Estimates from a network trained on simulations:

At the ML-r2SCAN, quasi-harmonic to first order level, tetragonal TaTiNb2N4 in P4_2/mcm, No. 132 shows a r²SCAN orientation-averaged coefficient of linear thermal expansion at 300 K of 7.6 ppm/°C. At the ML-r2SCAN, quasi-harmonic to first order level, cubic NbPt3 in Pm-3m, No. 221 shows a r²SCAN orientation-averaged coefficient of linear thermal expansion at 300 K of 9.4 ppm/°C. According to ML-r2SCAN, quasi-harmonic to first order, orthorhombic Sc6GeSe5 in Pmmm, No. 47 has a r²SCAN orientation-averaged coefficient of linear thermal expansion at 300 K of 12.7 ppm/°C. According to ML-DFT-r2SCAN, CaMoO4 in P21 has a direction-averaged coefficient of linear thermal expansion (CLTE) at 300 K of 14.9 ppm/°C. According to ML-DFT-r2SCAN, Rh2CoSn in I4/mmm has a direction-averaged coefficient of linear thermal expansion (CLTE) at 300 K of 11.1 ppm/°C. At the ML-r2SCAN, quasi-harmonic to first order level, tetragonal BaYbF4 in I4_1/amd, No. 141 shows a r²SCAN orientation-averaged coefficient of linear thermal expansion at 300 K of 19.9 ppm/°C. At the ML-DFT-r2SCAN level, Re4As6Se3 in R-3 shows a direction-averaged coefficient of linear thermal expansion (CLTE) at 300 K of 6.7 ppm/°C. According to ML-DFT-r2SCAN, RuCuZn2 in Fm-3m has a direction-averaged coefficient of linear thermal expansion (CLTE) at 300 K of 12.4 ppm/°C. At the ML-r2SCAN, quasi-harmonic to first order level, hexagonal Hf3Pd2ZnAl3 in P-62m, No. 189 shows a r²SCAN orientation-averaged coefficient of linear thermal expansion at 300 K of 9.7 ppm/°C. At the ML-DFT-r2SCAN level, tetragonal Y2Mg in P4/mmm, No. 123 shows a direction-averaged coefficient of linear thermal expansion (CLTE) at 300 K of 12.0 ppm/°C. At the ML-DFT-r2SCAN level, triclinic Ca2Pr6Zn7Ni in P-1, No. 2 shows a direction-averaged coefficient of linear thermal expansion (CLTE) at 300 K of 15.1 ppm/°C. According to ML-r2SCAN, quasi-harmonic to first order, Sr2CI in P63/mmc has a r²SCAN orientation-averaged coefficient of linear thermal expansion at 300 K of 19.3 ppm/°C. According to ML-DFT-r2SCAN, monoclinic Ti6Nb2CuBi2 in P2/m, No. 10 has a direction-averaged coefficient of linear thermal expansion (CLTE) at 300 K of 9.8 ppm/°C. According to ML-r2SCAN, quasi-harmonic to first order, monoclinic V6GeC3 in P2_1/m, No. 11 has a r²SCAN orientation-averaged coefficient of linear thermal expansion at 300 K of 6.5 ppm/°C. According to ML-r2SCAN+rVV10, triclinic ordered As2Se5.5S5.5 in P1, No. 1 has a direction-averaged coefficient of linear thermal expansion (CLTE) at 300 K of 19.0 ppm/°C. At the ML-DFT-r2SCAN level, cubic Mn3InC in Pm-3m, No. 221 shows a direction-averaged coefficient of linear thermal expansion (CLTE) at 300 K of 11.3 ppm/°C. According to ML-r2SCAN, quasi-harmonic to first order, triclinic Al2GaCu2AgS6 in P-1, No. 2 has a r²SCAN orientation-averaged coefficient of linear thermal expansion at 300 K of 9.5 ppm/°C. At the ML-r2SCAN, quasi-harmonic to first order level, Pd2In in Pnma shows a r²SCAN orientation-averaged coefficient of linear thermal expansion at 300 K of 14.3 ppm/°C. At the ML-r2SCAN, quasi-harmonic to first order level, tetragonal AgZn2AlTe4 in I-42m, No. 121 shows a r²SCAN orientation-averaged coefficient of linear thermal expansion at 300 K of 8.4 ppm/°C. According to ML-r2SCAN+rVV10, triclinic Cd7Ga8SnP8S8 in P1, No. 1 has a direction-averaged coefficient of linear thermal expansion (CLTE) at 300 K of 5.8 ppm/°C. According to ML-r2SCAN, quasi-harmonic to first order, InB2Al16 in Cmmm has a r²SCAN orientation-averaged coefficient of linear thermal expansion at 300 K of 16.1 ppm/°C. According to ML-r2SCAN, quasi-harmonic to first order, K2Ga2S(SH)6 in Aea2 has a r²SCAN orientation-averaged coefficient of linear thermal expansion at 300 K of 31.3 ppm/°C. At the ML-r2SCAN, quasi-harmonic to first order level, orthorhombic Sc2ZnAl5 in Pbam, No. 55 shows a r²SCAN orientation-averaged coefficient of linear thermal expansion at 300 K of 12.6 ppm/°C. According to ML-DFT-r2SCAN, cubic Ti4W3N in Pm-3m, No. 221 has a direction-averaged coefficient of linear thermal expansion (CLTE) at 300 K of 6.1 ppm/°C.